O5 Ru1 Si1 (110) (C2/c, No. 15) was studied in ML-r2SCAN, where its E_vac − E_F equals 7.14 eV.
O3 Sr1 (I4/mcm, No. 140) was studied in ML-HSE06, where its optical dielectric constant equals 2.76.
CaTa3Tl2Mo3O19 (Cm) was studied in ML-HSE06+D3, where its static k value equals 28.7.
Within an ML model of a dielectric-dependent hybrid with spin–orbit coupling, a Ba0.5Ca0.5Hf0.25Sn0.75O3/BaSn0.75Ge0.25O3 heterostructure on a (001) Sr0.5Pb0.5HfO3 substrate (remark: this method failed a lab check) is found to have a VBO (Ba0.5Ca0.5Hf0.25Sn0.75O3 − BaSn0.75Ge0.25O3) of -0.32 eV.
DyMg3Ta6H3O21 (Pbcn) was studied in ML-r2SCAN (remark: without LO-TO splitting), where its highest-frequency Γ mode without LO–TO splitting equals 3337 1/cm.
Within an ML model of a dielectric-dependent hybrid with spin–orbit coupling, a PbZr0.25Ti0.75O3/SrZr0.75Ti0.25O3 heterostructure on a (001) KTaO3 substrate (remark: this method failed a lab check) is found to have a VBO (PbZr0.25Ti0.75O3 − SrZr0.75Ti0.25O3) of 1.29 eV.
the AuAl2(111)–1L TiS3 interface was studied in ML-r²SCAN+rVV10 with HSE06 band edges (remark: this method failed a lab check), where its electron injection barrier equals 0.13 eV.
Within ML-r²SCAN+rVV10, amorphous Nb-Ti-Si-O (cation ratio Nb:Ti:Si = 55:34:11) (remark: a learned potential made the glass) is found to have a density of 3.99 g cm⁻³.
The point defect Bi_{Ga} in Bi5 Ga1 O21 Si6 (P1, No. 1) was studied in ML-r²SCAN with HSE06 band edges (remark: further charges may be stable), where its (+1/0) defect level above the top of the valence band equals 1.28 eV.
Within ML-r2SCAN, the (20-21) surface of ScCo3As2 (P6/mmm) is found to have an E_vac − E_F of 4.26 eV.
Within ML-r2SCAN, As1 Ba2 O6 Sc1 (Fm-3m, No. 225) is found to have a bulk modulus K of 161 GPa.
Al20 Au6 Ga9 Ta10 (P1, No. 1) was studied in ML-r2SCAN, where its plasma frequency equals 2.51 eV.
Within an ML model of a dielectric-dependent hybrid with spin–orbit coupling, an AgNbO3/Ba0.5Sr0.5TiO3 heterostructure on a (001) KTaO3 substrate (remark: this method failed a lab check) is found to have a CBO (Ba0.5Sr0.5TiO3 − AgNbO3) of 0.50 eV.
Within ML-r2SCAN, Ge1 Nb2 (001) (I4/mcm, No. 140) is found to have an E_vac − E_F of 4.41 eV.
Cd1 K2 Si1 Te4 (C2/c, No. 15) was studied in ML-r2SCAN, where its r2SCAN-calculated ε_inf equals 5.70.
Within an ML model of a dielectric-dependent hybrid with spin–orbit coupling, a β-Al0.5In0.5GaO3/β-Al1.5In0.5O3 heterostructure on a (001) β-Al0.25In0.25Ga1.5O3 substrate (remark: this method failed a lab check) is found to have a VBO (β-Al0.5In0.5GaO3 − β-Al1.5In0.5O3) of 0.49 eV.
Within ML-r²SCAN+rVV10, In2 Ni1 Se4 (P-3m1, No. 164) (temp. 300 K) is found to have a κ_lat without phonon-isotope scattering of 5.7 W/mK.
The (210) surface of Mo3Al2N (P4132) was studied in ML-r2SCAN, where its γ_surf equals 2.15 J m⁻².
Sb(0001) deposited on Hf-terminated SrHfO3(101) was studied in ML-r²SCAN+rVV10 with HSE06 band edges, where its electron injection barrier equals 3.44 eV.
Within ML-r2SCAN, Nb1 Ru6 Si1 (P4/mmm, No. 123) is found to have a ΔH_f of -0.18 eV/atom.
Within ML-r2SCAN, Mg3 Rh1 Sn3 (11-22) (P63/mmc, No. 194) is found to have a γ_surf of 0.71 J m⁻².
Within ML-r2SCAN, Co4 In1 Lu1 (Pmmm, No. 47) is found to have a plasma frequency of 3.90 eV.
Within ML-PBEsol, Mn1 Mo2 Ti2 (R-3m, No. 166) is found to have a bulk resistivity at room temperature of 35.9 μΩ cm.
amorphous Si23.8Al8.7Ti3.6O56.3N7.7 was studied in an ML model of a learned potential, where its density equals 2.50 g cm⁻³.